Estimates, from a fitted model

For each compound: ML-estimated lattice constant a [angstroms]; ML-estimated thermal conductivity [W/(cm K)]; ML-estimated highest zone-center phonon frequency [cm^-1]; ML-estimated Debye temperature [K]
Hf4Eu3Sn4 (space group I-43m) | 8.0 0.0300 196 199
CeAuAl (space group P-62m) | 7.3 0.065 259 206
Bi4Pt (space group R-3m) | 7.2 0.097 124 122
YbAl5Ni (space group P4/mmm) | 4.56 0.411 360 439
Ca4ZrP4 (space group P-43n) | 9.2 0.0242 369 375
Na4Hf3V6O24 (space group R-3c) | 8.3 0.0262 977 374
V6Si2Ge3O25 (space group P-31c) | 7.2 0.0404 1083 474
Al2Si6Zn3O18 (space group P6/mcc) | 8.8 0.052 1124 641
Ba3In2Br2Se5 (space group I4/mmm) | 7.6 0.0060 235 179
Ag3As0.4Bi0.6S4 (space group I-42m) | 7.2 0.00353 379 170
Ce(SeRu)2 (space group I4/mmm) | 4.40 0.0259 263 260
Cs2RbAl3F12 (space group R-3m) | 6.9 0.0168 672 327
Ca1.64Sm2.36Bi3 (space group I-43d) | 8.8 0.0107 167 183
Mn0.2Al0.8Ni3 (space group Pm-3m) | 3.59 0.225 335 472
CdNi2.88Co0.12N (space group Pm-3m) | 4.08 0.162 561 307
Li6.25PS4O1.9Cl0.1 (space group F-43m) | 9.6 0.0183 832 431
RbCu3Se2 (space group P-3m1) | 4.29 0.0074 222 195
SnCl4 (space group I4/mmm) | 8.2 0.0125 405 138
PtCu2Au (space group Fm-3m) | 4.21 1.55 215 249
Tl6Cr2S10 (space group P-62c) | 8.8 0.0062 460 149
Cs5NbC8Sb8 (space group I-4) | 10.8 0.0172 1129 148
CdCo3 (space group Fm-3m) | 4.40 0.374 255 303
Mg0.6Zn0.4O (space group P63mc) | 3.15 0.103 627 606
Ga2PRu (space group Fm-3m) | 6.09 0.098 362 359
TiRh2Ga (space group Fm-3m) | 5.84 0.188 245 386
BaPt13 (space group Fm-3c) | 8.6 0.280 200 227
ZrRu1.28Ni0.72Ge2 (space group I4/mmm) | 4.66 0.086 314 346
NaPt2O3 (space group R-3m) | 5.11 0.075 619 281
Fe2(SO3)3 (space group P63/m) | 8.3 0.0289 1207 371
Pr2TaO2 (space group I4/mmm) | 3.99 0.105 419 295
Sr2VMo0.5W0.5O6 (space group Fm-3m) | 6.5 0.0295 809 467
Nd2MoS6 (space group P42/mnm) | 7.4 0.0163 438 283